Surrogate-model predictions

* zircon-type hafnium orthosilicate, Ti_Hf-Be_Si associate: ML-hybrid DFT (HSE06) (remark: shallow levels aren't counted) transition level above valence band (-2/-3) 4.8 eV
* wurtzite zinc(II) oxide in #186, Ta_Zn-Li_Zn associate: ML-hybrid DFT (HSE06) (remark: shallow levels aren't counted) transition level above valence band (+2/+1) 2.2 eV
* diamond-cubic germanium, Se_Ge-Sb_Ge associate: ML-estimated hybrid DFT (HSE06) (remark: shallow levels aren't counted) transition level above valence band (+3/+2) 0.17 eV
* romarchite (stannous oxide), v_O-W_Sn associate: ML-predicted hybrid DFT (HSE06) (remark: shallow levels aren't counted) transition level above valence band (+1/0) 0.56 eV
* HZO in #7, Mn_i-Te_O associate, compositionally ordered alloy: estimated hybrid DFT (HSE06) (remark: shallow levels aren't counted) transition level above valence band (+5/+3) 1.49 eV
* beta-gallia, K_Ga-Fe_Ga associate: estimated hybrid DFT (HSE06) (remark: shallow levels aren't counted) transition level above valence band (+2/+1) 0.41 eV
* rhombohedral perovskite lanthanum aluminum oxide, Cl_i-C_i associate: ML-predicted hybrid DFT (HSE06) (remark: shallow levels aren't counted) transition level above valence band (+3/+1) 2.16 eV
* low quartz (silicon dioxide), Br_O-Al_Si associate: ML-hybrid DFT (HSE06) (remark: shallow levels aren't counted) transition level above valence band (0/-2) 6.84 eV
* ceria (CeO2) in Fm-3m, Al on Ce's site next to N on O's site: ML-hybrid DFT (HSE06) (remark: shallow levels aren't counted) transition level above valence band (+2/-2) 2.11 eV
* alpha-aluminium oxide, pair made of a vanadium interstitial and scandium at the aluminum position: surrogate hybrid DFT (HSE06) (remark: shallow levels aren't counted) transition level above valence band (-1/-2) 7.8 eV
* m-hafnium dioxide, Be_i-C_O associate: ML-estimated hybrid DFT (HSE06) (remark: shallow levels aren't counted) transition level above valence band (+2/0) 2.32 eV
* monoclinic zirconium oxide, K_i-Si_O associate: ML-predicted hybrid DFT (HSE06) (remark: shallow levels aren't counted) transition level above valence band (+1/-1) 3.12 eV
* zinc-blende gallium(III) arsenide in #216, Mg_Ga-F_As associate: estimated hybrid DFT (HSE06) (remark: shallow levels aren't counted) transition level above valence band (+1/0) 0.95 eV
* w-aluminum nitride, Ta_Al-Mg_Al associate: ML-estimated hybrid DFT (HSE06) (remark: shallow levels aren't counted) transition level above valence band (+1/0) 4.05 eV
* Si2N2O in Cmc21, Hf on Si's site next to interstitial Mn: estimated hybrid DFT (HSE06) (remark: shallow levels aren't counted) transition level above valence band (+2/+1) 1.76 eV
* anatase titania in #141, Se_O-Hf_Ti associate: ML-hybrid DFT (HSE06) (remark: shallow levels aren't counted) transition level above valence band (+8/+6) 0.95 eV
* cubic yttrium(III) oxide in #206, Sn_Y-Hf_Y associate: ML-hybrid DFT (HSE06) (remark: shallow levels aren't counted) transition level above valence band (+2/0) 3.7 eV
* β-silicon nitride, Sr_Si-Hf_Si associate: ML-hybrid DFT (HSE06) (remark: shallow levels aren't counted) transition level above valence band (-1/-2) 2.21 eV
* carbon in #227, F_i-Te_C associate: ML-estimated hybrid DFT (HSE06) (remark: shallow levels aren't counted) transition level above valence band (+1/0) 3.88 eV
* cubic indium(III) phosphide in #216, F_i-F_i associate: ML-predicted hybrid DFT (HSE06) (remark: shallow levels aren't counted) transition level above valence band (0/-2) 0.92 eV
* α-quartz GeO2 in P3121, As on O's site next to interstitial Cl: surrogate hybrid DFT (HSE06) (remark: shallow levels aren't counted) transition level above valence band (+4/+3) 0.44 eV
* zinc-blende silicon carbide, pair made of a copper interstitial and vanadium at the carbon position: ML-estimated hybrid DFT (HSE06) (remark: shallow levels aren't counted) transition level above valence band (+1/0) 1.88 eV
* bixbyite In2O3 in Ia-3, Be on In's site next to Sn on In's site: ML-estimated hybrid DFT (HSE06) (remark: shallow levels aren't counted) transition level above valence band (+1/0) 0.86 eV
* 2H-WSe2 in P63/mmc, As on W's site next to Hf on W's site: ML-predicted hybrid DFT (HSE06) (remark: shallow levels aren't counted) transition level above valence band (0/-1) 0.13 eV
* zinc-blende ZnSe, v_Zn-Zr_Zn associate: estimated hybrid DFT (HSE06) (remark: shallow levels aren't counted) transition level above valence band (+2/+1) 0.03 eV
* IGZO in #10, P_Zn-P_O associate, compositionally ordered alloy: ML-hybrid DFT (HSE06) (remark: shallow levels aren't counted) transition level above valence band (+8/+6) 0.56 eV
* hexagonal gallium(III) nitride, v_N-Cl_N associate: ML-estimated hybrid DFT (HSE06) (remark: shallow levels aren't counted) transition level above valence band (+3/+2) 1.97 eV
* tetragonal SrTiO3 in I4/mcm, Hf on Ti's site next to Na on Ti's site: ML-predicted hybrid DFT (HSE06) (remark: shallow levels aren't counted) transition level above valence band (0/-1) 0.46 eV
* 2H-MoS2 in P63/mmc, Li on Mo's site next to interstitial N: estimated hybrid DFT (HSE06) (remark: shallow levels aren't counted) transition level above valence band (0/-1) 0.54 eV
* rutile stannic oxide in #136, Co_i-B_Sn associate: ML-estimated hybrid DFT (HSE06) (remark: shallow levels aren't counted) transition level above valence band (+2/+1) 1.13 eV
* magnesia in #225, Fe_i-N_O associate: ML-predicted hybrid DFT (HSE06) (remark: shallow levels aren't counted) transition level above valence band (+1/0) 3.79 eV
* diamond cubic silicon, Zn_Si-Ag_Si associate: ML-estimated hybrid DFT (HSE06) (remark: shallow levels aren't counted) transition level above valence band (+1/0) 0.09 eV